# Properties predicted by machine learning for real and hypothetical materials (not simulated directly)

intermetallic IrGa (space group #198)
functional: ML-DFT-r2SCAN
phonon free energy at 50 K: 29.0 meV/atom